Estimates, from a fitted model

Columns: ML-estimated direct energy gap [eV]; ML-estimated Debye temperature Θ_D [K]; ML-estimated band gap [eV]
cesium silver europium bromide (Cs2AgEuBr6) | 1.59 125 2.04
scandium aluminum nitride (Sc0.9Al0.1N) | 1.93 823 1.53
MgSiN2O4 | 4.84 450 4.07
strontium bromoiodide [#62] | 5.41 157 5.47
P9Bi7S20 | 1.74 182 1.54
Nb3Ca2Br3O8 | 3.82 310 3.45
CuAl2S4 | 1.36 375 1.47
KCrH4Ge0.5C3.5O10 | 4.30 354 3.38
Mg4Nb5Se3N9 | 1.70 455 1.64
PrKGeS4 | 3.27 223 3.16
Sn3Ti2Ba2Te3Se6 | 0.91 185 0.61
strontium yttrium copper selenide (SrYCuSe3) | 2.27 238 2.10
silver tungsten oxide (Ag5WO6) [#12] | 1.55 219 1.82
Ge2Te3O | 1.13 166 0.98
ScGe3P3 | 0.92 375 0.78
TbSeI [#62] | 2.86 158 2.67